Estimated by a model fitted to DFT

* RbSmO2 (0001) on top of MgO2H2 (0001): surrogate r2SCAN+rVV10 work of separation W_sep 0.17 J/m2
* Ru (10-11) on top of NaCl (100): surrogate r2SCAN+rVV10 (remark: this method failed a lab check: work of separation) work of separation W_sep 0.52 J/m2
* Ta3AlC2 (0001) on top of CaMoO4 (101): surrogate r2SCAN+rVV10 (remark: this method failed a lab check: work of separation) work of separation W_sep 1.39 J/m2
* Ru (10-10) on top of VNi3 (001): surrogate r2SCAN+rVV10 work of separation W_sep 5.76 J/m2
* Fm-3m YB12(110) on P2/c InNbO4(010): surrogate r2SCAN+rVV10 (remark: this method failed a lab check: work of separation) work of separation W_sep 2.23 J/m2
* I4/mcm Co2B(110) on I4/mmm TiAl3(101): surrogate r2SCAN+rVV10 work of separation W_sep 4.75 J/m2
* Cmcm InPO4(011) on I4/mmm BaO2(001): surrogate r2SCAN+rVV10 work of separation W_sep 0.64 J/m2
* Ru (0001) on top of LaRu2 (111): surrogate r2SCAN+rVV10 work of separation W_sep 3.28 J/m2
* PdCu3 (100) on top of Sr3P2O8 (01-15): surrogate r2SCAN+rVV10 (remark: this method failed a lab check: work of separation) work of separation W_sep 1.05 J/m2
* Li3P (0001) on top of CaAgP (10-10): surrogate r2SCAN+rVV10 work of separation W_sep 1.41 J/m2
* YZn (110) on top of Fe2O3 (10-11): surrogate r2SCAN+rVV10 (remark: this method failed a lab check: work of separation) work of separation W_sep 3.43 J/m2
* InTaO4 (110) on top of HfS3 (001): surrogate r2SCAN+rVV10 work of separation W_sep 0.36 J/m2
* Pb (100) on top of Nb5N6 (0001): surrogate r2SCAN+rVV10 work of separation W_sep 1.62 J/m2
* ZrGeTe4 (010) on top of Sb2Se3 (100): surrogate r2SCAN+rVV10 work of separation W_sep 0.32 J/m2
* YB2 (10-11) on top of AlInAs2 (100) [zincblende (110)]: surrogate r2SCAN+rVV10 (remark: this method failed a lab check: work of separation) work of separation W_sep 1.66 J/m2
* WB (001) on top of Bi2OS2 (001): surrogate r2SCAN+rVV10 (remark: this method failed a lab check: work of separation) work of separation W_sep 1.02 J/m2
* Hf2N2S (01-11) on top of NaHoS2 (10-14): surrogate r2SCAN+rVV10 work of separation W_sep 0.61 J/m2
* VNi3 (101) on top of CrB (111): surrogate r2SCAN+rVV10 work of separation W_sep 5.01 J/m2
* fcc Co (111) on top of ThS2 (100): surrogate r2SCAN+rVV10 (remark: this method failed a lab check: work of separation) work of separation W_sep 1.77 J/m2
* Fe3Si (110) on top of bcc W (110): surrogate r2SCAN+rVV10 work of separation W_sep 5.02 J/m2
* ZrGe (110) on top of CoSn (10-10): surrogate r2SCAN+rVV10 work of separation W_sep 2.75 J/m2
* Cu2MgSiS4 (010) on top of GdVO4 (100): surrogate r2SCAN+rVV10 work of separation W_sep 0.76 J/m2
* HfSi2 (010) on top of ZrSi (010): surrogate r2SCAN+rVV10 work of separation W_sep 4.05 J/m2
* NbIr3 (110) on top of ZrGe (001): surrogate r2SCAN+rVV10 work of separation W_sep 4.12 J/m2
* R-3m MoB2(10-11) on I41/amd GdVO4(100): surrogate r2SCAN+rVV10 (remark: this method failed a lab check: work of separation) work of separation W_sep 1.52 J/m2
* Pt (111) on top of Li (110): surrogate r2SCAN+rVV10 work of separation W_sep 3.47 J/m2
* ScSb (100) on top of YRh2 (100): surrogate r2SCAN+rVV10 work of separation W_sep 2.19 J/m2
* YMg (100) on top of CaGa2As2 (10-14): surrogate r2SCAN+rVV10 (remark: this method failed a lab check: work of separation) work of separation W_sep 2.06 J/m2
* NaCl (110) on top of Na2S (111): surrogate r2SCAN+rVV10 work of separation W_sep 0.32 J/m2
* R-3m Y2C(0001) on P-3m1 Sc2C(0001): surrogate r2SCAN+rVV10 work of separation W_sep 1.98 J/m2
* Pnma HfSi(210) on I41/a CaZnF4(001): surrogate r2SCAN+rVV10 (remark: this method failed a lab check: work of separation) work of separation W_sep 1.31 J/m2
* TiW (110) [bcc (110)] on top of Ba3As2O8 (01-12): surrogate r2SCAN+rVV10 (remark: this method failed a lab check: work of separation) work of separation W_sep 1.27 J/m2